At the ML-r²SCAN level, TiSi2 on top of InP(110) shows an interfacial energy γ of 1.05 J/m².
According to ML-r²SCAN, ZrNi on top of c-BN(001) has an interfacial energy γ of 2.94 J/m².
According to ML-r²SCAN, RuO2 on top of GaAs(110) has an interfacial energy γ of -2.06 J/m².
According to ML-r²SCAN, Zr3Si2 on top of AlN(0001) has an interfacial energy γ of 2.12 J/m².
At the ML-r²SCAN level, NiSi2 on top of Ga2AsSb(001) shows an interfacial energy γ of 0.83 J/m².
According to ML-r²SCAN, Au3Zn on top of InP(001) has an interfacial energy γ of 0.49 J/m².
At the ML-r²SCAN level, Pd on top of ZnTe(001) shows an interfacial energy γ of -0.07 J/m².
According to ML-r²SCAN, YRh5 on top of 4H-SiC(000-1) has an interfacial energy γ of -0.50 J/m².
At the ML-r²SCAN level, ScIr2 on top of AlGaN2(000-1) shows an interfacial energy γ of 0.94 J/m².
According to ML-r²SCAN, NbN on top of GaP(001) has an interfacial energy γ of 0.68 J/m².
At the ML-r²SCAN level, Cd on top of InGaAs2(001) shows an interfacial energy γ of 0.50 J/m².
At the ML-r²SCAN level, Re2P on top of CdZnTe2(001) shows an interfacial energy γ of 1.51 J/m².
At the ML-r²SCAN level, TaC on top of AlGaSb2(110) shows an interfacial energy γ of 1.43 J/m².
At the ML-r²SCAN level, Ti2Pd3 on top of Si(001), with interfacial Mo shows an interfacial energy γ of 0.33 J/m².
At the ML-r²SCAN level, RhSi on AlSb(001) shows an interfacial energy γ of 0.82 J/m².
According to ML-r²SCAN, V2Ga5 on top of AlN(10-10) has an interfacial energy γ of 2.17 J/m².